Neural-network predictions for possibly hypothetical materials.

Crystal  Symmetry  Theory  Static dielectric constant κ
TmBO3  P-62c  ML-PBE0  9.5
tetragonal ZnBe₄Te₅  I4̄  ML-r2SCAN and r2SCAN+rVV10  8.7
VO(OH)2  C2/c  ML-r2SCAN+U+rVV10 and HSE06  8.3
orthorhombic Ni₃CoO₄  Cmmm  ML-r2SCAN+U  12.3
hexagonal Tl₂Pb₃(CO₃)₃F₂  P6₃/mmc  ML-r2SCAN and r2SCAN+rVV10  32.5
Sr6InRh(BO3)6  R-3  ML-DFT-r2SCAN  9.8
trigonal NaAg₂FeV₂O₈  P3̄  ML-r2SCAN+U and HSE06  13.8
monoclinic La₂Si₂O₇  P2₁/c  ML-DFT-r2SCAN  13.4